In place of calculations or measurements, all entries below give a machine-learned model's estimate of what the named method would yield. Some random noise has been added.

The surrogate HSE06 value of the binding energy (energy released when two neutral defects form a neutral pair) for As substituting for Sb with the Ti-on-Ga substitution as its nearest neighbour in GaSb is 0.6 eV.
For Sr occupying one La site with an interstitial Mn atom as its nearest neighbour in rhombohedral LaAlO3, the complex binding energy (sum of the two neutral formation energies minus that of the neutral pair) at the surrogate HSE06 level of theory is about 4.7 eV.
Question: For the 1NN complex of substitutional Ta on the Ge site with an interstitial Mo atom in GeO2 (P42/mnm), what is the complex binding energy (sum of the two neutral formation energies minus that of the neutral pair) in surrogate HSE06? Answer: 0.5 eV.
In this work, the binding energy for an interstitial S atom directly beside one Cu atom in an interstitial position in BeO (P63mc) (remark: all defects neutral) at the surrogate HSE06 level is 4.9 eV.
Surrogate r2SCAN+rVV10 relaxed adhesion energy (work per area to split the interface, minimized over which surface keeps the impurity) for the Ag(111)/rutile-type RuO2(101) boundary decorated with 8.2 atoms/nm² of Cl (remark: this method has passed no lab check, and failed one on pairs that react): about 0.7 J/m².
With exchange and correlation described by surrogate HSE06, the pair binding energy (neutral charge states, negative if unbound) for the Ti-on-W substitution and the P_W substitutional defect in adjacent positions in the monolayer WS2 lattice is 1.3 eV.
With surrogate r2SCAN+rVV10, the work of separation (relaxed separated slabs minus the joined interface, per unit area, with the impurity on its preferred side) for the Ta(110)/rhombohedral trifluoride-type AlF3(10-10) interface after the addition of 0.38 ML of Ti (remark: this method failed a lab check: a work of adhesion's change between two substrates) is 1.6 J/m2.
